compound  symmetry  system  theory  remark  result
amorphous La55Ti32Nb13 oxide  -  -  ML-r2SCAN+rVV10  a learned potential made the glass  formation energy -3.56 eV/atom
Ti7Mg2N9  Fm-3m  neutral nitrogen vacancy, N-rich  ML-r2SCAN  -  formation energy 2.84 eV
K2Th2Se5  Cmcm  carriers: electrons  ML-HSE06 with spin-orbit coupling where it matters, over all directions  -  electron effective mass 1.00 m_e
Ti2GaC(0001) (P63/mmc) deposited on BaTiF6(10-10) (R-3m)  -  -  ML-r2SCAN+rVV10 with HSE06 band edges  this method failed a lab check  electron barrier 0.50 eV
LiI(100) (Fm-3m)/MoO3(100) (Pnma) heterojunction  -  -  ML-r2SCAN+rVV10 with HSE06 band edges  -  valence offset (film less substrate) 2.90 eV
Ba3Ti2O7  I4/mmm  -  ML-HSE06  -  static dielectric constant 90
PrCu2Si2 (001) surface  I4/mmm  -  ML-r2SCAN+rVV10  -  work function 2.67 eV
amorphous Ge1O1.71N0.19 on 4H-SiC  -  -  ML-r2SCAN with hybrid band edges  a learned potential made the glass; this method failed a lab check  electron barrier -0.15 eV
ScHf3N4  Pm-3m  (100) surface  an ML model of the study of adsorption in HSE06+D4 (starting from r2SCAN's structures)  -  adsorption energy of H by HSE06+D4 -0.74 eV
Ti3B4(001) (Immm) deposited on Si3N4(10-10) (P63/m)  -  -  ML-r2SCAN+rVV10 with HSE06 band edges  this method failed a lab check  electron barrier 3.09 eV
MgAg/InGaAs2(001) Schottky contact  -  -  ML-r2SCAN with HSE06 band edges  this method failed a lab check  electron barrier -0.20 eV
ScPd3/ZnO(0001) Schottky contact  -  -  ML-r2SCAN  -  interface energy -1.29 J/m²
Cd(0001) on MgAl2O4(001) (spinel structure)  -  -  ML-r2SCAN+rVV10 with HSE06 band edges  -  electron barrier 3.00 eV
Li4ZnSeO6 (011) surface  C2/m  -  ML-r2SCAN+rVV10  -  ionization potential 5.56 eV
InxGa1−xP (x = 0.4375)/ZnS1−xTex (x = 0.3125) interface on a (110) AlP0.875Sb0.125 substrate  -  -  ML-HSE06 + spin-orbit coupling  this method failed a lab check  hole barrier from the first layer into the second 0.16 eV
MgS1−xSex (x = 0.8125)/InxGa1−xP (x = 0.9375) interface on a (001) InP substrate  -  -  ML-HSE06 + spin-orbit coupling  this method failed a lab check  electron barrier from the first layer into the second -0.81 eV